Crystal, Space group, Theory, Solar-weighted absorptance of an optically thick sample [%]
trigonal Cu2ScAs2, No. 164, ML-r2SCAN+rVV10, 52.2
tetragonal Ti2Po2Cu2InAl, No. 115, ML-r²SCAN, 50.6
cubic SnHo3N, No. 221, ML-r²SCAN, 49.9
ThHg6, P4/mmm, ML-r²SCAN, 31.9
hexagonal AlCo4Ho, No. 187, ML-r²SCAN, 35.3
trigonal Pr15Y3Mg2Si2Hg9, No. 156, ML-r²SCAN, 43.3
Mg8TiAl2, Immm, ML-r²SCAN, 30.2
monoclinic TlMg3Li6, No. 11, ML-r²SCAN, 24.7
EuMgSi4P7, P63mc, ML-r²SCAN, 71.1
rhombohedral Au2Ag3Mg, No. 155, ML-r²SCAN, 16.9
tetragonal ZnVSc2N, No. 123, ML-r²SCAN, 51.0
tetragonal ZnPtNi2, No. 119, ML-r²SCAN, 32.9
trigonal Cu2Ta, No. 164, ML-r²SCAN, 36.5
tetragonal InZr2Ba2, No. 139, ML-r²SCAN, 45.2
Ta5Mn2Nb3Mo30, Cmmm, ML-r²SCAN, 33.9
tetragonal Sc2GeNb, No. 123, ML-r²SCAN, 43.5